Estimates, from a fitted model

# ML-estimated Debye temperature [K]; ML-estimated shear modulus G [GPa]; ML-estimated thermal conductivity [W/m·K]; ML-estimated hardness [GPa]; ML-estimated highest optical phonon frequency [cm⁻¹]
Fe0.3Co0.7Se0.963 = 237, 27.1, 3.1, 2.8, 282
CdCu2GeSe0.4S3.6 = 288, 27.5, 1.6, 3.1, 393
Pb1.57Bi0.43Pd = 156, 20.7, 17, 2.1, 147
Te0.75Se0.25 = 153, 14.9, 1.4, 0.9, 177
Dy(Sb3Os)4 = 264, 57, 2.6, 4.6, 229
K1 Te2 = 141, 8.0, 0.8, 0.8, 170
Si4 Ta1 Tb1 = 456, 93, 17, 9, 442
In0.8Sm2Ge0.2Pd2 (C2/c, no. 15) = 215, 30.6, 11, 4.7, 187